Estimated by a model fitted to DFT

surrogate HSE gives a complex of a Si substitutional on Hf and a K interstitial in baddeleyite-type HfO$_{2}$ (remark: shallow levels aren't counted) a charge-state transition level (+/0) under the CBM of 1.16 eV.